Machine-learning estimates, not calculations

{"formula": "monoclinic HfO2", "sg": "P21/c", "case": "complex of Nb substituting for Hf and Ti replacing a Hf atom", "xc": "ML-predicted HSE06", "energy lowering upon pairing, Nb_Hf(-1) + Ti_Hf(-2) → Nb_Hf–Ti_Hf(-3) [eV]": -0.35}
{"formula": "silicon", "case": "Fe_i interstitial beside a Fe atom at an interstitial site", "xc": "ML-estimated HSE06", "association energy for Fe_i(0) + Fe_i(+1) → Fe_i–Fe_i(+1) [eV]": 0.34}
{"formula": "alpha-Al2O3", "sg": "R-3c", "case": "Re at a site normally held by Al as a nearest neighbour of one Ge atom in place of a host Al atom", "xc": "ML-estimated HSE06", "fixed-charge binding energy for Ge_Al(-1) + Re_Al(-1) → Ge_Al–Re_Al(-2) [eV]": 0.29}
{"formula": "4H-SiC", "case": "Zn on the C sublattice as a nearest neighbour of the Al_Si substitutional defect", "xc": "surrogate HSE06", "binding energy (positive if they attract) (Al_Si(-1) + Zn_C(+1) → Al_Si–Zn_C(0)) [eV]": 1.01}
{"formula": "low quartz (SiO2)", "case": "interstitial H paired with a Na interstitial", "xc": "surrogate HSE06", "binding energy of the +2 complex [eV]": -1.13}
{"formula": "wurtzite GaN", "sg": "P63mc", "case": "P_N-Se_N complex", "xc": "ML-HSE06", "binding energy (attraction positive) for P_N(0) + Se_N(+1) → P_N–Se_N(+1) [eV]": -0.02}